* Sr6PoO3S2 (Pm): ML-r2SCAN+rVV10 (remark: without LO-TO splitting) highest optical phonon frequency at Γ 421 cm^-1
* Rb2CoF6 (Fm-3m), (1 1 0) slab, from the bulk band edges: ML-HSE06 hybrid DFT IP 9.84 eV